Machine-learning estimates

formula & space group & case & method & γ$_{surf}$ [J/m²] \\
\hline
monoclinic Ba$_2$Ag$_2$Zn intermetallic & C2/m & (0 0 1) facet & ML-r2SCAN+rVV10 & 0.51 \\
ReAlSi & Cmcm & (100) surface & ML-DFT (r2SCAN) & 2.41 \\
monoclinic Pt$_2$As$_2$O$_7$ & C2/c & (1 0 0) facet & ML-DFT (r2SCAN) & 0.42 \\
hexagonal niobium fluoride NbF$_5$ & P6$_3$/mmc & (11$\bar{2}$2) facet & ML-r2SCAN+rVV10 & 0.14 \\
rhombohedral Y$_2$ScNi$_{16}$ intermetallic & R3m & (21$\bar{3}$1) facet & ML-DFT (r2SCAN) & 2.13 \\
rhombohedral chromium nickel germanide CrNi$_3$Ge$_4$ & R3 & (10$\bar{1}$1) facet & ML-DFT (r2SCAN) & 0.93 \\
cubic iron palladium nitride Fe$_3$PdN & Pm$\bar{3}$m & (2 1 1) facet & ML-DFT (r2SCAN) & 1.99 \\
RbNiUS3 & Cmcm & (111) surface & ML-r2SCAN+D4 & 0.54 \\